ML-r2SCAN+U and HSE06 predicts that Sc<sub>2</sub>SrNiO<sub>6</sub> (space group P2<sub>1</sub>/c) has a static dielectric constant κ of 19.9.

ML-r2SCAN with HSE06's shift gives amorphous Zr61W22Si17 oxide (remark: a learned potential made the glass; this method failed a lab check) an estimated optical band gap E<sub>g</sub> from the Tauc plot of 4.34 eV.

ML-r2SCAN+rVV10 gives C6H18SSi2 (space group C2/c) a conduction-band effective mass of 0.78 mₑ.

ML-r2SCAN predicts that Ra(N<sub>3</sub>)<sub>2</sub> (space group P2<sub>1</sub>/m) has a static dielectric constant κ of 7.2.

an ML model of the study of adsorption in HSE06 (starting from r2SCAN's structures) gives the Ni<sub>12</sub>Au<sub>7</sub>Zn<sub>4</sub> (001) surface (space group C2/m) a ΔE<sub>ads</sub>(H<sub>2</sub>O) at the HSE06 level of -0.26 eV.

ML-r2SCAN gives ZrNb2Zn12B3 (space group Fm-3m) (remark: without LO-TO splitting) a maximum zone-center phonon frequency (no LO-TO splitting) of 609 cm⁻¹.

ML-r2SCAN with hybrid band edges gives an a-Si<sub>0.8</sub>Ge<sub>0.2</sub>O<sub>2</sub>/Si stack (remark: a learned potential made the glass; this method failed a lab check) a conduction-edge offset (Si<sub>0.8</sub>Ge<sub>0.2</sub>O<sub>2</sub> minus Si) of 2.49 eV.

ML-r2SCAN predicts that the Zr<sub>8</sub>Ti<sub>4</sub>C<sub>3</sub>N (0001) surface (space group P31m) has a work function of 4.31 eV.

ML-r2SCAN predicts that CrOs4Pt4 (space group I4/mmm) has a bulk modulus B of 311 GPa.

ML-r2SCAN with HSE06's shift gives amorphous Ge49Si25Ti17Zr9 oxide (remark: a learned potential made the glass; this method failed a lab check) an estimated optical band gap E<sub>g</sub> from the Tauc plot of 4.93 eV.

ML-r2SCAN gives the Li<sub>2</sub>CuZnF<sub>8</sub> (010) surface (space group Cmmm) a surface energy of 0.27 J/m².

ML-r2SCAN+U+rVV10 gives Fe4SnPbCl16 (space group C2/c) a conduction-band effective mass of 16.1 mₑ.